Surrogate-model predictions

Calculations on As on Hf's site next to interstitial F in monoclinic HfO2 (P21/c) with ML-estimated hybrid DFT (HSE06) yield an E_bind (neutral defects, positive if bound) of 2.84 eV.
Calculations on the Sr_Zn–Znᵢ complex in ZnO with ML-estimated hybrid DFT (HSE06) yield an E_bind (Fermi level in the middle of the gap, positive if bound) of 0.38 eV.
With surrogate hybrid DFT (HSE06), we obtain for Ag on Ge's site next to Bi on Ge's site in diamond-cubic Ge (Fd-3m) an E_bind (Ag_Ge′′ + Bi_Ge• → (Ag_Ge–Bi_Ge)′, positive if bound) of 0.84 eV.
With ML-estimated hybrid DFT (HSE06), we obtain for Mg on Ga's site next to interstitial Mn in zinc-blende GaAs (F-43m) an E_bind (Mg_Ga′ + Mnᵢ•• → (Mg_Ga–Mnᵢ)•, positive if bound) of 0.87 eV.
Calculations on the C_N–Si_N complex in GaN with ML-predicted hybrid DFT (HSE06) yield an E_bind (C_N′ + Si_N′ → (C_N–Si_N)′′, positive if bound) of -0.37 eV.
Calculations on the Te_O–Oᵢ complex in ceria (CeO₂) with ML-estimated hybrid DFT (HSE06) yield an E_bind (Te_O•• + Oᵢ•• → (Te_O–Oᵢ)••••, positive if bound) of 0.94 eV.
With surrogate hybrid DFT (HSE06), we obtain for C on S's site next to interstitial F in 2H-MoS2 (P63/mmc) an E_bind (C_S× + Fᵢ′ → (C_S–Fᵢ)′, positive if bound) of 0.65 eV.
Calculations on the Al_Ga–Se_P complex in GaP with ML-hybrid DFT (HSE06) yield an E_bind (Al_Ga× + Se_P• → (Al_Ga–Se_P)•, positive if bound) of 0.02 eV.
With surrogate hybrid DFT (HSE06), we obtain for the Cᵢ–Feᵢ complex in Si an E_bind (Cᵢ× + Feᵢ• → (Cᵢ–Feᵢ)•, positive if bound) of 1.09 eV.
Calculations on the Crᵢ–Liᵢ complex in monoclinic InGaZnO₄ (P2/m) (an ordered alloy) with surrogate hybrid DFT (HSE06) yield an E_bind (Fermi level at the valence band maximum, positive if bound) of -1.04 eV.
Calculations on the Be_Al–Be_Al complex in α-Al₂O₃ with ML-predicted hybrid DFT (HSE06) yield an E_bind (Be_Al′ + Be_Al′ → (Be_Al–Be_Al)′′, positive if bound) of -0.5 eV.
With ML-predicted hybrid DFT (HSE06), we obtain for Ti on Hf's site next to interstitial Na in HfZrO4 (Pc) (an ordered alloy) an E_bind (Ti_Hf′′ + Naᵢ• → (Ti_Hf–Naᵢ)′, positive if bound) of 0.88 eV.